Properties predicted by machine learning (not first-principles results)

Within an ML model of a dielectric-dependent hybrid + spin-orbit coupling, β-Al₀.₂₅In₀.₂₅Ga₁.₅O₃/β-Al₀.₇₅In₀.₅Ga₀.₇₅O₃, pseudomorphic on β-Al₀.₂₅In₀.₂₅Ga₁.₅O₃(2̄01) (remark: this method failed a lab check) is found to have a hole barrier from the first layer into the second of -0.1 eV. BaₓPb₁₋ₓZrO₃ (x = 0.5)/LaScO₃, pseudomorphic on SrZrO₃(001) was studied in an ML model of a dielectric-dependent hybrid + spin-orbit coupling (remark: this method failed a lab check), where its hole barrier from the first layer into the second equals 0.5 eV. NaNbO3/LaGa0.5Y0.5O3 on Ba0.5Pb0.5SnO3(001) was studied in an ML model of a dielectric-dependent hybrid + spin-orbit coupling (remark: this method failed a lab check), where its hole barrier from the first layer into the second equals 0.4 eV. AgNbO₃/SrZrO₃, pseudomorphic on NaNbO₃(001) was studied in an ML model of a dielectric-dependent hybrid + spin-orbit coupling (remark: this method failed a lab check), where its hole barrier from the first layer into the second equals 1.3 eV.